# Properties predicted by machine learning for materials that may not exist (not simulated directly)

Within ML-r2SCAN, Cu₂GeTe₂S in Cmc2₁ is found to have a cohesion energy of 3.34 eV per atom.

Within ML-r2SCAN, YbEuNi₈Rh₂ in C2/m is found to have a C_abs/V of a small sphere in water (400–700 nm) of 15.1 μm²/μm³.

Within ML-r2SCAN, Mo3AuC in Pm-3m is found to have an ε2^inter(5 eV) of 10.1.

Within ML-r2SCAN and HSE06, LiHgAsO₄ in I4̄ is found to have a magnitude of the hydrostatic piezoelectric coefficient dh of 0.00 pC/N.

CuAgS in Cmcm was studied in ML-r2SCAN, where its ionic permittivity equals 3.92.

Within ML-r2SCAN+rVV10, Mg₂Ag₅Sn in Pbam is found to have an atomic volume of 18.1 Å^3/atom.

Within ML-r2SCAN with HSE06 band edges, a Ta dopant on a Ca site in Ca₃Cd₃PdO₈ in R3̄m (in the growth that favours it most) (remark: further charges may be stable) is found to have a charge-state +1 formation energy (EF at the VB maximum) of 0.30 eV.

Within ML-HSE06, LaGaTe₃ in Pnma is found to have a predicted Eg (with SOC) of 0.48 eV.